# Predictions of a model fitted to DFT for materials that may not exist (not calculations)

Crystal	Space group	System	Theory	Remark	Result
Cmcm NiB(010) on Pmc21 AlInN2(010) [wurtzite (10-10)]	-	-	ML-r²SCAN+rVV10	this method failed a lab check	ideal work of separation (W_sep) 2.06 J/m2
amorphous HfO2 with a CPb overlayer	-	-	ML-r²SCAN	a learned potential made the glass	rigid work of separation 0.57 J/m2
SrSnO3/Ba0.5Sr0.5Sn0.25Ti0.75O3 heterojunction, (001) orientation, at the in-plane lattice constant of KTaO3	-	-	an ML model of a dielectric-dependent hybrid + SOC	this method failed a lab check	valence band offset ΔEv (positive if lower in Ba0.5Sr0.5Sn0.25Ti0.75O3) -0.75 eV
Li12Ge2S5	R-3m	(10-14) surface	ML-r²SCAN	-	DFT-r2SCAN OH adsorption energy -1.09 eV
amorphous HfO2 with a Mg3Ag overlayer	-	-	ML-r²SCAN	a learned potential made the glass; this method failed a lab check	Φm,eff 3.29 eV
Ti2Pd contact on Si(111), with segregated Ca	-	-	ML-r²SCAN	-	interface energy -0.05 J/m2
amorphous Ge55Se23Te22	-	-	ML-r²SCAN with HSE06's shift	a learned potential made the glass; this method failed a lab check	estimated Tauc gap 0.46 eV
CuZn(110)/1L-Sb2Te3	-	-	ML-r²SCAN+rVV10	-	unrelaxed W_sep 0.82 J/m2
crystalline Mo3TaN4 on amorphous ZrO2 with 2 O/nm² between them	-	-	ML-r²SCAN	a learned potential made the glass	rigid work of separation 3.59 J/m2
Y12BiTa3O28	P-6m2	-	ML-r²SCAN	-	incompressibility 156 GPa
a-SiO2/(Cs,Ba)Ox/a-HfO2 (Cs:Ba = 75:25 in the interlayer)	-	-	ML-r²SCAN	a learned potential made the glass; this method failed a lab check; the HfO2 is largely crystalline	change in threshold voltage -2.076 V
CaMg2O7Zr2	I4/mmm	-	ML-r²SCAN	-	electron band mass 0.68 m₀
In0.5Ga0.5As/Hg0.625Mg0.375S on In0.125Al0.875As(001)	-	-	ML-HSE06 + SOC	this method failed a lab check	conduction band offset ΔEc (positive if lower in In0.5Ga0.5As) -0.38 eV
amorphous Al78Ba22 oxide	-	-	ML-r²SCAN with HSE06's shift	a learned potential made the glass; this method failed a lab check	estimated Tauc gap 5.54 eV
C12HNF10	C2	-	ML-r²SCAN+rVV10	-	modulus of rigidity 5.6 GPa
Ga0.7Sb0.3 glass	-	-	ML-r²SCAN+D3	a learned potential made the glass	estimated band gap Eg excluding band-tail states 1.38 eV
AlNOZn	Pmm2	Zn(Al) center, in the growth regime where the defect forms most readily	ML-r²SCAN with HSE06 band edges	further charges may be stable	midgap formation energy 1.87 eV
(11-21)-oriented NiPtZr surface	P-62m	-	ML-RPBE	-	RPBE-calculated hydrogen adsorption energy ΔE_H* -0.63 eV
Na6Pb5Sn3Te14	P-43m	-	ML-r²SCAN+rVV10	-	valence-band hole effective mass 0.83 m₀
amorphous InOxNy (N/(N+O) = 0.67)	-	-	ML-r²SCAN+rVV10	a learned potential made the glass	volumetric mass density 6.86 g cm⁻³
As7Sn	P-43m	As vacancy (V(As)) diffusion, path: the easiest	ML-r²SCAN on a learned potential's paths	-	migration barrier 0.57 eV
monolayer WSi2N4 on Cu(100)	-	-	ML-r²SCAN+rVV10	-	unrelaxed W_sep 0.48 J/m2
Mg4S5Zn	P3m1	-	ML-r²SCAN, quasi-harmonic to first order	-	mean linear thermal expansion coefficient at room temperature from r2SCAN 5.6 ppm/°C
AlCaN2	C2/m	-	ML-r²SCAN	-	ΔHf -1.13 eV/atom